These calculated values have been blurred a little, so none is exact

monoclinic HfO₂, In_Hf–Liᵢ complex; approximate HSE06; pair binding energy (energy released on pairing) for (In_Hf-Liᵢ)[+] formed from In_Hf[0] + Liᵢ[+]: 0.43 eV